Calculated results with some random noise added

bixbyite In2O3, Co_i diffusion, q = +3; approximate r2SCAN meta-GGA (remark: At the highest saddle the closed shell isn't the lowest electronic state; If the spin changes on the way, to 2 unpaired electrons, the barrier in r2SCAN in the smaller cell could be as low as 1.27 eV; If the spin changes on the way, to 4 unpaired electrons, the barrier in r2SCAN could be as low as 1.04 eV; If the spin changes on the way, to 4 unpaired electrons, the barrier in HSE06 could be as low as 0.83 eV); three-dimensional migration energy: 1.75 eV
SnO2 [P42/mnm], Cl migration by the interstitial mechanism, rutile, charge +1; approximate HSE06 hybrid DFT; migration barrier along [0 0 1]: 0.98 eV
tetragonal GeO2, complex formed by Sb incorporated on the Ge sublattice and Al incorporated on the Ge sublattice; approximate HSE06 hybrid DFT; association energy for Al_Ge[1−] + Sb_Ge[1+] → (Al_Ge–Sb_Ge)[0] (positive means attraction): 0.44 eV
4H-SiC [P63mc], Cl on C's site next to Ti on Si's site; approximate HSE06 hybrid DFT; association energy for Cl_C[0] + Ti_Si[0] → (Cl_C–Ti_Si)[0] (positive means attraction): 1.57 eV